F6HgNaTi (No. 150)
functional: ML-r²SCAN
electronic permittivity by r2SCAN: 2.5